These calculated values have been blurred a little, so none is exact

m-HfO2, Al on Hf's site next to a vacancy of O | approximate HSE06 | pair binding energy for a Fermi level at mid-gap: 0.92 eV